Estimates, from a fitted model

Columns: ML-estimated thermal conductivity [W/mK]; ML-estimated shear modulus [GPa]
Ba0.75Ca0.25F2 2.63, 28.7
Li3SmSb2 (space group P-3m1) 2.25, 33.9
CoGaNaO3 3.74, 30.8
In7Zn3LiS14 2.79, 24.9
H2HoLuF8 2.78, 30.1
FeGa2 3.23, 63
Dy5Cs2NaK2Cl20 0.69, 9.1
monoclinic KYTe2O8 (space group C2/c) 2.91, 40.8